## Nb (100)/Hf (10-10) stack
ML-r²SCAN+rVV10 results
contact potential across the interface: -0.2 eV

## Sn (100)/MnGa (001) stack
ML-r²SCAN+rVV10 results
contact potential across the interface: 0.1 eV

## Ta (110)/NbP (001) stack
ML-r²SCAN+rVV10 results
contact potential across the interface: 0.7 eV

## LaS (100)/LaRh (010) stack
ML-r²SCAN+rVV10 results
contact potential across the interface: -0.8 eV

## TaNi3 (001)/CrSb (0001) stack, coincidence cell 3
ML-r²SCAN+rVV10 results
contact potential across the interface: 1.5 eV

## Fm-3m HoTe(100) on Fm-3m TiC(100)
ML-r²SCAN+rVV10 results
contact potential across the interface: -1.3 eV

## Be (0001)/CoSn (0001) stack, coincidence cell 2
ML-r²SCAN+rVV10 results
contact potential across the interface: 0.7 eV

## Sb2Te (0001)/YPd3 (100) stack
ML-r²SCAN+rVV10 results
contact potential across the interface: -0.4 eV

## Ta3AlC2 (0001)/ZrIn3 (101) [I4/mmm] stack
ML-r²SCAN+rVV10 results
contact potential across the interface: 0.8 eV

## Lu (0001)/Fe (100) stack, coincidence cell 2
ML-r²SCAN+rVV10 results
contact potential across the interface: -0.2 eV

## Ta (111)/WB (001) stack, coincidence cell 2
ML-r²SCAN+rVV10 results
contact potential across the interface: -0.7 eV

## PtSe2 (0001)/tetragonal MoO2 (101) stack
ML-r²SCAN+rVV10 results
contact potential across the interface: 1.5 eV

## ZrPtGe (001)/PtCoO2 (0001) stack
ML-r²SCAN+rVV10 results
contact potential across the interface: -0.7 eV

## Pm-3m SrHg(111) on Pnma Cr3C(010)
ML-r²SCAN+rVV10 results
contact potential across the interface: -1.5 eV

## AuZn (110)/Pd2Ge (10-10) stack, coincidence cell 2
ML-r²SCAN+rVV10 results
contact potential across the interface: 0.3 eV

## Sn (100)/Fe (110) stack, coincidence cell 2
ML-r²SCAN+rVV10 results
contact potential across the interface: -0.9 eV